Neural-network predictions for possibly hypothetical materials.

Task: estimate the ML-r2SCAN+rVV10 with HSE06 band edges result for TaAs2(100) (C2/m) on ZnS(110) (F-43m) (remark: this method failed a lab check).
Answer: electron barrier 1.5 eV

Task: estimate the ML-r2SCAN+rVV10 with HSE06 band edges result for Cs(110) (Im-3m) on NaF(100) (Fm-3m) (remark: this method failed a lab check).
Answer: electron barrier 1.7 eV

Task: estimate the ML-r2SCAN+rVV10 with HSE06 band edges result for MoO2(100) (P42/mnm) on RbSmSe2(10-11) (R-3m) (remark: this method failed a lab check; 4f levels left out).
Answer: electron barrier 1.8 eV

Task: estimate the ML-r2SCAN+rVV10 with HSE06 band edges result for Y2BiO2(001) (I4/mmm) on InN(11-20) (P63mc) (remark: this method failed a lab check).
Answer: electron barrier -0.9 eV

Q: What does ML-r2SCAN+rVV10 with HSE06 band edges give for Zr(10-10) (P63/mmc) on CuPN2(110) (I-42d) (remark: this method failed a lab check)?
A: The electron barrier is 1.9 eV.

Task: estimate the ML-r2SCAN+rVV10 with HSE06 band edges result for PrMg(100) (Pm-3m) on Te(10-10) (P3121) (remark: this method failed a lab check; 4f levels left out).
Answer: electron barrier 0.4 eV

Q: What does ML-r2SCAN+rVV10 with HSE06 band edges give for W5Si3(110) (I4/mcm) on ZrSe2(0001) (P-3m1), fit 2 (remark: this method failed a lab check)?
A: The electron barrier is 0.1 eV.

Task: estimate the ML-r2SCAN+rVV10 with HSE06 band edges result for Fm-3m TiN(100) on R-3 ZnTiO3(0001) (remark: this method failed a lab check).
Answer: electron barrier 0.6 eV

Task: estimate the ML-r2SCAN+rVV10 with HSE06 band edges result for Ni3Si(111) (Pm-3m) on BeSiN2(100) (Pna21) (remark: this method failed a lab check).
Answer: electron barrier 3.8 eV

Q: What does ML-r2SCAN+rVV10 with HSE06 band edges give for NbAs(001) (I41md) on SrAl4O7(001) (C2/c) (remark: this method failed a lab check)?
A: The electron barrier is 1.5 eV.

Task: estimate the ML-r2SCAN+rVV10 with HSE06 band edges result for Ni2Si(001) (Pnma) on PaOBr3(10-1) (C2/m) (remark: this method failed a lab check).
Answer: electron barrier 0.6 eV

Task: estimate the ML-r2SCAN+rVV10 with HSE06 band edges result for TbTe(100) (Fm-3m) on CaZnF4(101) (I41/a), fit 2 (remark: this method failed a lab check; 4f levels left out).
Answer: electron barrier 0.9 eV